Estimated by a model fitted to DFT

## hexagonal WB2 (0001) grown on rhombohedral NaYS2 (0001)
surrogate r2SCAN+rVV10 results
remark: this method failed a lab check: work of separation
W_sep: 0.48 J/m²

## cubic ZrN (100) grown on cubic SrHg (100)
surrogate r2SCAN+rVV10 results
W_sep: 1.39 J/m²

## bcc Cr (110) grown on cubic Ge (110)
surrogate r2SCAN+rVV10 results
remark: this method failed a lab check: work of separation
W_sep: 3.1 J/m²

## IrO2 (100) (rutile type)/Ni (111) interface
surrogate r2SCAN+rVV10 results
remark: this method has passed no lab check, and failed one on pairs that react
W_sep: 3.08 J/m²